Q: What does ML-r2SCAN give for Na₂TaN₂ (P3̄m1)?
A: The bulk modulus B is 62 GPa.

Task: estimate the ML-r2SCAN result for TaPtIrAl (P1̄).
Answer: plasma frequency 4.04 eV